Estimates for ideal, clean interfaces

Compound; Method; Remark; Result
Hf2Te(001) on Ba3W2O9(11-20); estimated r²SCAN+rVV10; this method failed a lab check: work of separation; work of separation per unit area 0.8 J m⁻²
PbCl2(001) on B(10-11); estimated r²SCAN+rVV10; -; work of separation per unit area 1.6 J m⁻²
PdGe(111) on AuSn(10-10); estimated r²SCAN+rVV10; -; work of separation per unit area 1.8 J m⁻²
Pm-3m VTc(100) on Fm-3m ScS(100); estimated r²SCAN+rVV10; -; work of separation per unit area 2.6 J m⁻²
Ru2Si(100) on Re(0001); estimated r²SCAN+rVV10; -; work of separation per unit area 5.1 J m⁻²
Pm-3m RuAl(111) on P4/mmm FePt(100); estimated r²SCAN+rVV10; -; work of separation per unit area 5.2 J m⁻²
LaZn(110) on CuAlS2(110); estimated r²SCAN+rVV10; this method failed a lab check: work of separation; work of separation per unit area 1.7 J m⁻²
Y2BiO2(001) on Cr(100); estimated r²SCAN+rVV10; -; work of separation per unit area 2.1 J m⁻²
film of CuAu(101) on tungsten carbide-type MoC(10−11); estimated r²SCAN+rVV10; this method has passed no lab check, and failed one on pairs that react; interface separation energy 2.8 J m⁻²
Al(111) on ScF3(110); estimated r²SCAN+rVV10; this method failed a lab check: work of separation; work of separation per unit area 0.3 J m⁻²
SnO(001) on Ta3I7(001); estimated r²SCAN+rVV10; -; work of separation per unit area 0.2 J m⁻²
CoSn(0001) on Pt5Se4(001); estimated r²SCAN+rVV10; -; work of separation per unit area 2 J m⁻²
Ta2GaC(0001) on Cu2MgSiSe4(010); estimated r²SCAN+rVV10; this method failed a lab check: work of separation; work of separation per unit area 2.4 J m⁻²
NiSb(0001) on Cs2PtCl6(110); estimated r²SCAN+rVV10; this method failed a lab check: work of separation; work of separation per unit area 1 J m⁻²
Mo(111) on BaO2H2(001); estimated r²SCAN+rVV10; this method failed a lab check: work of separation; work of separation per unit area 1.1 J m⁻²
TaB2(10-12) on SrMg2As2(0001); estimated r²SCAN+rVV10; this method failed a lab check: work of separation; work of separation per unit area 1.8 J m⁻²
LiO(0001) on CaMg2N2(0001); estimated r²SCAN+rVV10; -; work of separation per unit area 1.2 J m⁻²
Sr(10-10) on MnIr(110); estimated r²SCAN+rVV10; -; work of separation per unit area 2.4 J m⁻²
Mo(110) on Hf5Ge3(0001); estimated r²SCAN+rVV10; -; work of separation per unit area 4.1 J m⁻²
Pm-3n V3Si(110) on C2/m MgV2O6(001); estimated r²SCAN+rVV10; this method failed a lab check: work of separation; work of separation per unit area 3.1 J m⁻²
NiSb2(010) on KHoS2(0001); estimated r²SCAN+rVV10; this method failed a lab check: work of separation; work of separation per unit area 0.3 J m⁻²
Ti2AlN(0001) on Cu3Sn(100); estimated r²SCAN+rVV10; -; work of separation per unit area 3.9 J m⁻²
BAs(110) on CdTe(110); estimated r²SCAN+rVV10; -; work of separation per unit area 0.6 J m⁻²
Pm-3m BaZrO3(100) on P-62m CaAgP(10-10); estimated r²SCAN+rVV10; -; work of separation per unit area 1.6 J m⁻²
tetragonal YSi2(101) on BaMg2Sb2(10-11); estimated r²SCAN+rVV10; this method failed a lab check: work of separation; work of separation per unit area 1 J m⁻²
Pr2O2S(0001) on Si(111); estimated r²SCAN+rVV10; -; work of separation per unit area 1.4 J m⁻²
WN(0001) on TiN(100); estimated r²SCAN+rVV10; -; work of separation per unit area 3.2 J m⁻²
Pmmn TaNi3(001) on Cmcm La3TaO7(110); estimated r²SCAN+rVV10; this method failed a lab check: work of separation; work of separation per unit area 1.4 J m⁻²
MgPd(100) on Pt(111); estimated r²SCAN+rVV10; -; work of separation per unit area 3.7 J m⁻²
TaRu(110) on SrAg5(10-10); estimated r²SCAN+rVV10; -; work of separation per unit area 2.6 J m⁻²
film of CuAu(101) on tugarinovite-type MoO2(100); estimated r²SCAN+rVV10; this method has passed no lab check, and failed one on pairs that react; interface separation energy 1.3 J m⁻²
MoP(10-11) on Si2N2O(010); estimated r²SCAN+rVV10; this method failed a lab check: work of separation; work of separation per unit area 2.4 J m⁻²